{"formula": "orthorhombic CoGa₄", "sg": "Imm2, no. 44", "xc": "ML-r2SCAN meta-GGA", "electronic density of states at the Fermi level N(EF) [per eV per atom]": 0.322}
{"formula": "Zr6ScTiN8", "sg": "I4/mmm", "xc": "ML-r2SCAN meta-GGA", "transverse elastic wave velocity vt [km s⁻¹]": 4.94}
{"formula": "trigonal RhBi", "sg": "P3m1, no. 156", "xc": "ML-r2SCAN meta-GGA", "F_vib including zero-point energy at 298 K [meV atom⁻¹]": -57}
{"formula": "NaLaSn2Se4", "sg": "P2/m", "xc": "ML-HSE06 hybrid DFT", "predicted min. direct gap (incl. SOC) [eV]": 1.41}
{"formula": "rhombohedral IrNi₂RhAl₄", "sg": "R3̄m, no. 166", "xc": "ML-r2SCAN meta-GGA", "bulk modulus of elasticity [GPa]": 196}
{"formula": "film of orthorhombic YAlO₃(100) on antiperovskite Sr₃BiN(100)", "xc": "ML-r²SCAN+rVV10 with HSE06 band edges", "conduction band lineup (YAlO₃ measured from Sr₃BiN) [eV]": 2.12}
{"formula": "tetragonal Al₂GeTe", "sg": "I4̄2d, no. 122", "xc": "ML-r2SCAN meta-GGA", "centre of the most intense infrared absorption band [cm-1]": 310}
{"formula": "SrCoPr5", "sg": "P4/mmm", "xc": "ML-r2SCAN meta-GGA", "elastic tensor component C11 [GPa]": 47}
{"formula": "β′-NbRu(111) on an antifluorite Ir₂P(110) substrate", "xc": "ML-r²SCAN+rVV10", "shortest film–substrate distance [angstrom]": 2.46}
{"formula": "monoclinic Ca₁₀Ga₃Te₃", "sg": "P2₁, no. 4", "xc": "ML-r2SCAN meta-GGA", "fraction of incident sunlight absorbed by an opaque specimen [%]": 56.8}
{"formula": "monoclinic sodium tetrachloroberyllate", "sg": "P2₁/c, no. 14", "xc": "ML-r2SCAN meta-GGA", "hydrostatic pressure coefficient of the energy gap [meV/GPa]": 153}
{"formula": "cubic GeAl₁₂", "sg": "Im3̄, no. 204", "xc": "ML-r2SCAN meta-GGA", "lowest volume plasmon energy Ep [eV]": 15.7}
{"formula": "Sr2SnMn3O12", "sg": "P21/c", "xc": "ML-r2SCAN meta-GGA", "density-of-states mass md* for holes [m₀]": 7.9}
{"formula": "monoclinic K₃BP₂Os₂", "sg": "C2/m, no. 12", "xc": "ML-r2SCAN meta-GGA", "electronic density of states at the Fermi level N(EF) [per eV per atom]": 0.309}
{"formula": "tetragonal RbMoO(PO₄)Br", "sg": "P4/nmm, no. 129", "xc": "ML-r²SCAN+U", "bulk modulus of elasticity [GPa]": 33}
{"formula": "monoclinic Fe₄Cu₁₀NiSn", "sg": "Cm, no. 8", "xc": "ML-r2SCAN meta-GGA", "imaginary dielectric function ε2 (interband only) at 1.5 eV": 24.2}
{"formula": "hexagonal Mg₄Mn₃O₃(BO₃)₃(CO₃)", "sg": "P6₃, no. 173", "xc": "ML-r²SCAN+U", "density-of-states mass of conduction electrons [m₀]": 6.6}
{"formula": "tetragonal In₃Si₆N₁₁", "sg": "P4bm, no. 100", "xc": "ML-r2SCAN meta-GGA", "in-plane (ab) hole effective mass [m₀]": 1.76}
{"formula": "tetragonal RbAc₉Ir₄O₂₄", "sg": "I4/m, no. 87", "xc": "ML-r2SCAN meta-GGA", "in-plane (ab) hole effective mass [m₀]": 17.7}
{"formula": "monoclinic Lu₂Zr₄O₁₁", "sg": "C2/c, no. 15", "xc": "ML-HSE06 hybrid DFT", "birefringence Δn": 0.065}
{"formula": "orthorhombic Ir₂GdRhAl₃Ge₂", "sg": "Amm2, no. 38", "xc": "ML-r2SCAN meta-GGA", "transverse elastic wave velocity vt [km s⁻¹]": 2.74}
{"formula": "tetragonal YAu₂Ga₂", "sg": "I4/mmm, no. 139", "xc": "ML-r2SCAN meta-GGA", "VLT (10 nm film) [%]": 32.7}
{"formula": "orthorhombic BaZnInGe₂", "sg": "Imm2, no. 44", "xc": "ML-r2SCAN meta-GGA", "Drude plasma energy (maximum over directions) [eV]": 5.10}
{"formula": "orthorhombic NpY₂S₆", "sg": "Immm, no. 71", "xc": "ML-r2SCAN meta-GGA", "magnetization [T]": 0.124}
{"formula": "hexagonal SrSiPb", "sg": "P6̄2m, no. 189", "xc": "ML-r2SCAN meta-GGA", "lowest of the three principal unscreened plasma energies [eV]": 1.79}
{"formula": "tetragonal WRuNi₂", "sg": "I4̄m2, no. 119", "xc": "ML-r2SCAN meta-GGA", "lowest of the three principal unscreened plasma energies [eV]": 4.01}
{"formula": "CaIrHf2Al2", "sg": "Pmma", "xc": "ML-r2SCAN meta-GGA", "imaginary dielectric function ε2 (interband only) at 3 eV": 12.0}
{"formula": "tetragonal Ca₂ScAg", "sg": "P4mm, no. 99", "xc": "ML-r2SCAN meta-GGA", "elastic tensor component C12 [GPa]": 18}
{"formula": "triclinic C₆H₁₄FGdN₁₀O₇", "sg": "P1̄, no. 2", "xc": "ML-r²SCAN+rVV10", "density-of-states mass md* for holes [m₀]": 10.0}
{"formula": "monoclinic ZnSb₂Cl₈", "sg": "C2/c, no. 15", "xc": "ML-r²SCAN with spin–orbit coupling", "coefficient α of the SOC-induced valence-band spin splitting [eV Å]": 0.0000}
{"formula": "W(110) on top of Sn-ended Zr₂SnC(0001) (211 MAX type)", "xc": "ML-r²SCAN+rVV10", "remark": "this method failed a lab check", "adhesion energy Wad (capped at twice the metal's surface energy) [J/m2]": 3.71}
{"formula": "hexagonal BaY₄Si₃O₁₃", "sg": "P6₃, no. 173", "xc": "ML-r2SCAN meta-GGA", "effective mass of holes in the c direction [m₀]": 1.99}